Calculated results with some random noise added

{"formula": "polar orthorhombic HfO2", "case": "C in place of one O atom next to Mg replacing a Hf atom", "xc": "approximate HSE06", "pair binding energy (C_O(+1) + Mg_Hf(-2) → C_O–Mg_Hf(-1)) [eV]": 0.96}
{"formula": "diamond (C)", "case": "Mg substituting for C next to a C vacancy", "xc": "approximate HSE06", "association energy for Mg_C(0) + v_C(0) → Mg_C–v_C(0) [eV]": 8.96}
{"formula": "wurtzite GaN", "case": "nearest-neighbor pair of O replacing a N atom and Be replacing a Ga atom", "xc": "approximate HSE06", "pair binding energy at total charge 0 [eV]": 1.17}